Estimates, from a fitted model

Columns: ML-estimated static dielectric constant ε_s; ML-estimated modulus of rigidity [GPa]; ML-estimated Young modulus [GPa]
cerium titanium oxide (CeTiO4) 28.2 72 190
potassium rhenium iridium oxide (K3.12Re0.97Ir0.03O4) 8.4 16.9 45
MgTeO2.7N0.3 8.7 32.1 80
lithium strontium vanadate (LiSrVO4) 9.8 35.2 90
LiNbSiO5 18.5 60 150
BaCe2S4 16.8 31.4 79
Cu4B6O13 6.4 91 240
TcB2Br10 4.52 5.5 14
Zn3C2O7 9.9 44.4 120
aluminium oxyfluoride (AlOF) (P21/m) 6.9 94 230
strontium manganese oxide (SrMn3O4) 16.3 55 130
beryllium magnesium oxide (Be0.1Mg0.9O) 10.2 123 300
CaZr(GeO3)3 10.7 44.3 120
lanthanum vanadium chromium sulfide (LaV0.05Cr0.95S3) 22.0 46.4 110
Ga(BrO3)3 7.7 17.7 44
Gd0.2Yb0.8PO4 9.5 63 170
lithium hafnium scandium fluoride (Li2HfScF9) 8.3 37.2 90
YbTeSbSe2 45.4 20.2 51
Rb2Y2Sb2O7 11.2 23.8 62
iron iridium oxide (Fe12IrO20) 23.2 76 210
LiMg0.95Zn0.05AsO4 7.5 53 130
barium strontium chromium oxide (BaSrCr2O8) 9.8 22.4 57
Al2Si2Sr2O9 8.7 68 170
BaSiMoO5 13.4 54 140